A fitted model's guesses (not first-principles results).

When rhombohedral KHfF6 (R-3m) is calculated with ML-r²SCAN+U (remark: without LO-TO splitting), the highest optical phonon frequency at Γ is 602 cm^-1.
When Zr substituting for Bi in orthorhombic bismuth(III) oxide (Pccn) is calculated with ML-r²SCAN with HSE06 band edges (remark: further charges may be stable), the donor level (+/0) above Ev is 3.17 eV.
We ran ML-HSEsol on orthorhombic Cs5AsS4Cl2 (Amm2) and found that its predicted energy band gap is 3.49 eV.
We ran ML-HSE06 hybrid DFT on C substituting for O in orthorhombic silicon dioxide (Pnma) (remark: further charges may be stable) and found that its acceptor level (0/-) above Ev is 4.66 eV.